Estimated by a model fitted to DFT

| Crystal | Functional | Remark | Work of separation [J m⁻²] |
|---|---|---|---|
| film of Mg(0001) on WO3(001) (monoclinic tungsten trioxide structure) | ML-estimated r2SCAN+rVV10 | this method failed a lab check: a work of adhesion's change between two substrates | 1.91 |
| Mo3Te4(10-11) with an Al(100) overlayer | ML-estimated r2SCAN+rVV10 | - | 0.9 |
| TaSi2(10-10) with a TaGe2(10-10) overlayer | ML-estimated r2SCAN+rVV10 | - | 4 |
| Pmmn RuB2(001) on Fm-3m LaSb(100) | ML-estimated r2SCAN+rVV10 | - | 2.76 |
| Tb2O2Te(102) with a Fe(110) overlayer | ML-estimated r2SCAN+rVV10 | this method failed a lab check: work of separation | 1.62 |
| Pm-3m SmRh(110) on P6422 TaSi2(0001) | ML-estimated r2SCAN+rVV10 | - | 3.34 |
| Ba3In2O6(001) with a Nb(100) overlayer | ML-estimated r2SCAN+rVV10 | this method failed a lab check: work of separation | 2 |
| MoN(11-20) with a BaMoO3(111) overlayer | ML-estimated r2SCAN+rVV10 | - | 3.91 |
| cubic La(100) with a TaP(101) overlayer | ML-estimated r2SCAN+rVV10 | - | 3.38 |
| film of Al(111) on TiO2(101) (rutile structure) | ML-estimated r2SCAN+rVV10 | this method failed a lab check: a work of adhesion's change between two substrates | 1.29 |
| Be2C(111) with a Ge2ON2(010) overlayer | ML-estimated r2SCAN+rVV10 | - | 2.32 |
| TbTe(100) with a Co2MnAl(110) overlayer | ML-estimated r2SCAN+rVV10 | - | 1.82 |
| SrO2(001) with a ZrSi2(001) overlayer | ML-estimated r2SCAN+rVV10 | this method failed a lab check: work of separation | 3.55 |
| VH2(110) with a CuAu(110) overlayer | ML-estimated r2SCAN+rVV10 | - | 2.37 |
| PtCoO2(01-12) with a Nb2AlC(0001) overlayer | ML-estimated r2SCAN+rVV10 | - | 4.29 |
| Cmcm ZrSi2(021) on Pnma IrGe(101) | ML-estimated r2SCAN+rVV10 | - | 3.34 |
| PbF2(110) with an orthorhombic SrZrO3(001) overlayer | ML-estimated r2SCAN+rVV10 | - | 1.24 |
| P-3m1 Sm2O2Se(01-11) on Pnma YScO3(001) | ML-estimated r2SCAN+rVV10 | - | 1.33 |
| La(111) on ZrC(001) (rock salt structure) | ML-estimated r2SCAN+rVV10 | this method has passed no lab check, and failed one on pairs that react | 2.16 |
| BaAg5(11-21) with a Ni(100) overlayer | ML-estimated r2SCAN+rVV10 | - | 2.55 |
| Mg2Ge(110) with a NdHg(110) overlayer | ML-estimated r2SCAN+rVV10 | this method failed a lab check: work of separation | 1.58 |
| orthorhombic SrZrO3(010) with a BaNbO3(100) overlayer | ML-estimated r2SCAN+rVV10 | this method failed a lab check: work of separation | 2.86 |
| Cu3Au(111) with a Ta2GaC(0001) overlayer | ML-estimated r2SCAN+rVV10 | - | 4.23 |
| Im-3m W(110) on Pnnm FeAs2(001) | ML-estimated r2SCAN+rVV10 | this method failed a lab check: work of separation | 3.74 |